Machine-learning estimates, not calculations

formula  space group  case  method  remark  result
InGaZnO4  P2/m  first-neighbour pair formed by the Mn-on-In substitution and the Si-on-In substitution, an ordered alloy  estimated HSE06  -  fixed-charge binding energy for Mn_In(+2) + Si_In(+1) → Mn_In–Si_In(+3) -0.29 eV
quartz (SiO2)  P3221  1NN complex of O substituting for Si with F substituting for O  surrogate HSE06  shallow levels aren't counted  transition level above valence band (+2/+1) 0.43 eV
SiC  F-43m  Mo_C + V_C complex in charge state +3, 3C  ML-r2SCAN  -  hopping barrier for long-range diffusion 6.3 eV
silicon  -  Li_i interstitial beside a Li_i interstitial  ML-HSE06  shallow levels aren't counted  energy of the +2/0 transition above the valence band top 0.96 eV